Machine-learning estimates, not calculations

{"formula": "orthorhombic PtSi(100)/tetragonal TaO₂(101)", "xc": "surrogate r2SCAN+rVV10", "work of separation W_sep [J m⁻²]": 2.14}
{"formula": "Cc Cu2GeS3(010) on I-42m Cu2WS4(001)", "xc": "surrogate r2SCAN+rVV10", "work of separation W_sep [J m⁻²]": 0.24}
{"formula": "hexagonal NbB₂(101̄1)/orthorhombic IrGe(011)", "xc": "surrogate r2SCAN+rVV10", "work of separation W_sep [J m⁻²]": 2.48}
{"formula": "rhombohedral BaGeF₆(011̄2)/orthorhombic Si₂CN₄(100)", "xc": "surrogate r2SCAN+rVV10", "work of separation W_sep [J m⁻²]": 0.68}
{"formula": "CaCu5-type YCo₅(0001)/bcc V(110)", "xc": "surrogate r2SCAN+rVV10", "work of separation W_sep [J m⁻²]": 5.23}
{"formula": "FeB-type ZrGe(001)/orthorhombic Ag₂BaSnS₄(010)", "xc": "surrogate r2SCAN+rVV10", "remark": "this method failed a lab check: work of separation", "work of separation W_sep [J m⁻²]": 1.21}
{"formula": "RuAl(110) on ThO₂(111)", "xc": "surrogate r2SCAN+rVV10", "remark": "this method failed a lab check: a work of adhesion's change between two substrates", "work of separation W_sep [J m⁻²]": 1.27}
{"formula": "trigonal AgScSe₂(101̄0)/cubic GaAs(111)B", "xc": "surrogate r2SCAN+rVV10", "work of separation W_sep [J m⁻²]": 0.64}
{"formula": "tetragonal Nb₅Te₄(100)/rhombohedral Sb₂Te₂Se(0001)", "xc": "surrogate r2SCAN+rVV10", "remark": "this method failed a lab check: work of separation", "work of separation W_sep [J m⁻²]": 0.19}
{"formula": "MAX-phase Ti₂GaN(0001)/hexagonal GaS(0001)", "xc": "surrogate r2SCAN+rVV10", "remark": "this method failed a lab check: work of separation", "work of separation W_sep [J m⁻²]": 1.99}
{"formula": "tetragonal Hf₅Te₄(110)/cubic TaIr₃(100)", "xc": "surrogate r2SCAN+rVV10", "work of separation W_sep [J m⁻²]": 2.78}
{"formula": "fcc Co(110)/defect chalcopyrite ZnIn₂Te₄(001)", "xc": "surrogate r2SCAN+rVV10", "remark": "this method failed a lab check: work of separation", "work of separation W_sep [J m⁻²]": 2.15}
{"formula": "cubic Cu₃Au(110)/orthorhombic Sr₂SnS₄(100)", "xc": "surrogate r2SCAN+rVV10", "remark": "this method failed a lab check: work of separation", "work of separation W_sep [J m⁻²]": 1.08}
{"formula": "hexagonal VB₂(101̄1)/CaCu5-type YCo₅(101̄0)", "xc": "surrogate r2SCAN+rVV10", "work of separation W_sep [J m⁻²]": 3.97}
{"formula": "TiSi₂(010) [Cmcm]/cubic Mo₃Ge(100)", "xc": "surrogate r2SCAN+rVV10", "work of separation W_sep [J m⁻²]": 4.63}
{"formula": "orthorhombic NbB(001)/trigonal BaMg₂P₂(101̄1)", "xc": "surrogate r2SCAN+rVV10", "remark": "this method failed a lab check: work of separation", "work of separation W_sep [J m⁻²]": 1.99}
{"formula": "P4/mmm TiAlN2(001) [rock salt (100)] on I4/mmm Na2HgO2(001)", "xc": "surrogate r2SCAN+rVV10", "remark": "this method failed a lab check: work of separation", "work of separation W_sep [J m⁻²]": 0.94}
{"formula": "P63/mmc Sc2O2S(0001) on Pm-3m Mg3NF3(100)", "xc": "surrogate r2SCAN+rVV10", "work of separation W_sep [J m⁻²]": 0.91}
{"formula": "orthorhombic MoP₂(010)/orthorhombic BaH₂(001)", "xc": "surrogate r2SCAN+rVV10", "remark": "this method failed a lab check: work of separation", "work of separation W_sep [J m⁻²]": 0.65}
{"formula": "orthorhombic Sn₂S₃(001)/tetragonal Cu₂HgSiTe₄(110)", "xc": "surrogate r2SCAN+rVV10", "work of separation W_sep [J m⁻²]": 0.3}
{"formula": "fcc Pd(110)/orthorhombic CaAg(111)", "xc": "surrogate r2SCAN+rVV10", "work of separation W_sep [J m⁻²]": 3.4}
{"formula": "Pm-3m BaNbO3(100) on I41/amd YSi2(001)", "xc": "surrogate r2SCAN+rVV10", "work of separation W_sep [J m⁻²]": 2.04}
{"formula": "rhombohedral AlF₃(011̄2)/orthorhombic antiperovskite Ba₃GeO(010)", "xc": "surrogate r2SCAN+rVV10", "work of separation W_sep [J m⁻²]": 1.05}
{"formula": "tetragonal Ba₂PbO₄(001)/tetragonal MgSiAs₂(001)", "xc": "surrogate r2SCAN+rVV10", "work of separation W_sep [J m⁻²]": 1.31}